None of the values below was calculated or measured; each is a machine-learned estimate of what the named method would yield. Some random noise has been added.

Entry for a pair of adjacent defects in monolayer MoTe2 comprising an extra C atom on the monolayer and O substituting for Mo: ML-predicted HSE06 neutral-state binding energy = about 1.6 eV.
The binding energy of the complex (energy cost of separating the pair) for neutral pair from neutral constituents obtained with ML-predicted HSE06 for Co at an interstitial site paired with Ce-site C (Co(i)–C(Ce)) in ceria (cerium(IV) oxide) is 4.2 eV.
Note that the ML-predicted HSE06 E_bind (isolated defects minus complex) for neutral defects for Li in an interstitial position paired with Ag in an interstitial position in GaN is 1.6 eV.
For the Ni–H complex (Ni_La–H_i) in hexagonal La2O3 (No. 164), the E_bind for neutral pair from neutral constituents (> 0 is attractive) at the ML-predicted HSE06 level of theory is about 2.1 eV.
The ML-predicted HSE06 prediction for the E_bind (neutral pair from neutral constituents, > 0 is attractive) of a pair made of tungsten in an interstitial position and nickel in an interstitial position in rhombohedral LaAlO₃ is about 1.4 eV.
The ML-predicted HSE06 number for the pair binding energy (isolated defects minus complex) for neutral defects of Li on B's site next to interstitial Zr in BN (F-43m) is 9.2 eV.
In ML-predicted HSE06, the pairing energy (isolated defects minus complex) for neutral defects associated with Nb on In's site next to Se on P's site in zinc-blende InP (F-43m) is about 0.5 eV.
The ML-predicted HSE06 prediction for the binding energy of the complex for neutral pair from neutral constituents (positive means attraction) of the Ti(Ge)–Ru(i) center in quartz-type germanium dioxide is 1.21 eV.
Modelling O(i)–Li(Ca) in fluorite calcium fluoride with ML-predicted HSE06, one finds that the pair binding energy (positive = bound) for neutral defects is 1.6 eV.
For a system consisting of Al on In's site next to Cr on In's site in bixbyite In2O3 (Ia-3), the ML-predicted HSE06 pairing energy (isolated defects minus complex) for neutral defects is about 0.4 eV.
The ML-predicted HSE06 result for the binding energy (positive if they attract) (between neutral defects) of N on Te's site next to interstitial Zn in zinc-blende CdTe (F-43m) is 2.4 eV.
The ML-predicted HSE06 data give the pair binding energy (energy released on pairing) for neutral pair from neutral constituents for a complex of nitrogen at the selenium position and the copper interstitial in cubic zinc monoselenide as 2.94 eV.
[ML-predicted HSE06] The binding energy of the complex (isolated defects minus complex) for neutral pair from neutral constituents for a manganese–germanium defect pair (MnSi–GeSi) in zircon (ZrSiO$_{4}$) is about 0.7 eV.
In this work, the complex binding energy (neutral defects, energy cost of separating the pair) for the bromine–phosphorus complex (BrO–PSn) in α-SnO (#129) at the ML-predicted HSE06 level is about 0.51 eV.
Modelling a complex of a Sb dopant on an As site and an Al vacancy in zincblende AlAs with ML-predicted HSE06, one finds that the pairing energy for neutral pair from neutral constituents (energy cost of separating the pair) is about 1.2 eV.
